According to ML-r²SCAN+U, TaVSnSO9 in Pmc2_1 has an energy of formation of -2.2 eV per atom. According to ML-r²SCAN+U+rVV10, LiVCoO4 in Cmcm has an energy of formation of -2.1 eV per atom.